Within ML-r2SCAN with HSE06's shift, amorphous P86Fe14 oxide (remark: a learned potential made the glass; this method failed a lab check) is found to have a predicted optical band gap (Tauc) of 5.01 eV.

non-crystalline 65SiO$_2$–25Nb$_2$O$_5$–10GeO$_2$ (mol%) was studied in ML-r2SCAN with HSE06's shift (remark: a learned potential made the glass; this method failed a lab check), where its predicted optical band gap (Tauc) equals 4.67 eV.

amorphous Bi22Si10Se68 was studied in ML-r2SCAN with HSE06's shift (remark: a learned potential made the glass; this method failed a lab check), where its predicted optical band gap (Tauc) equals 1.54 eV.

amorphous La65Hf31Ba4 oxide was studied in ML-r2SCAN with HSE06's shift (remark: a learned potential made the glass; this method failed a lab check), where its predicted optical band gap (Tauc) equals 5.20 eV.

non-crystalline As$_{11}$Se$_{67}$S$_{22}$ was studied in ML-r2SCAN with HSE06's shift (remark: a learned potential made the glass; this method failed a lab check), where its predicted optical band gap (Tauc) equals 1.61 eV.

non-crystalline 66HfO$_2$–25SrO–5SiO$_2$–4ZnO (mol%) was studied in ML-r2SCAN with HSE06's shift (remark: a learned potential made the glass; this method failed a lab check), where its predicted optical band gap (Tauc) equals 5.51 eV.

Within ML-r2SCAN with HSE06's shift, amorphous Zr49La33Ti9Hf9 oxide (remark: a learned potential made the glass; this method failed a lab check) is found to have a predicted optical band gap (Tauc) of 4.74 eV.

Within ML-r2SCAN with HSE06's shift, non-crystalline 89.5SiO$_2$–10.5K$_2$O (mol%) (remark: a learned potential made the glass; this method failed a lab check) is found to have a predicted optical band gap (Tauc) of 6.73 eV.

amorphous Ni60Ta22Y18 oxide was studied in ML-r2SCAN with HSE06's shift (remark: a learned potential made the glass; this method failed a lab check), where its predicted optical band gap (Tauc) equals 4.46 eV.

Within ML-r2SCAN with HSE06's shift, non-crystalline Si$_{0.87}$Al$_{0.13}$O$_{0.613}$N$_{0.882}$ (remark: a learned potential made the glass; this method failed a lab check) is found to have a predicted optical band gap (Tauc) of 5.06 eV.

Within ML-r2SCAN with HSE06's shift, amorphous K75Zr12Hf13 oxide (remark: a learned potential made the glass; this method failed a lab check) is found to have a predicted optical band gap (Tauc) of 3.91 eV.

non-crystalline As$_4$Se$_{96}$ was studied in ML-r2SCAN with HSE06's shift (remark: a learned potential made the glass; this method failed a lab check), where its predicted optical band gap (Tauc) equals 1.48 eV.